Estimated by a model fitted to DFT

## wurtzite GaN (P63mc), S on N's site next to Te on N's site
ML-DFT-HSE06 results
Eb (energy cost of separating the pair) for Fermi level at the valence band maximum: -0.57 eV